Estimates, from a fitted model

Columns: ML-estimated Debye temperature [K]; ML-estimated modulus of compression [GPa]; ML-estimated mean atomic volume [Å³]; ML-estimated Young's modulus [GPa]
Mo2ReNa2O9: 320, 51, 13.6, 62
Sr2Fe3(AsO)2: 287, 77, 16.6, 120
CoLaC2: 446, 150, 13.8, 180
Bi2Ti2Sr: 188, 51, 26, 68
Cu0.16Ru0.84: 494, 270, 13.4, 370
Ca4SnAs4: 287, 50, 26, 73
hexagonal Ti0.93In0.07 (P6_3/mmc): 380, 110, 17.7, 120
Pt4MgY: 269, 170, 17.2, 200
YC6: 546, 140, 10.1, 250
InAg6As3: 182, 75, 19.2, 58
CdS0.4O0.6: 229, 80, 18.7, 57
In5MnCa: 214, 53, 24, 73
NiBi2: 158, 54, 23, 56
RhSbTi: 332, 140, 18.6, 150
Sn5As6Pd9: 228, 110, 18.1, 100
Co2KN2: 330, 64, 15.1, 90
Zn4Eu3Li3N4: 359, 72, 14.5, 130
Co2CuTe4: 217, 78, 21, 76
Li0.77Ag0.23TbSe2: 232, 50, 23, 66
Cu2.01Zn0.99SbS4: 299, 64, 20, 74
Ni2LuB2N: 390, 210, 10.3, 230
Ta0.98Zr0.02: 256, 190, 18.2, 180
Hf3Sb6Au20: 158, 120, 19.1, 77
MgSr2SO6: 543, 120, 11.6, 170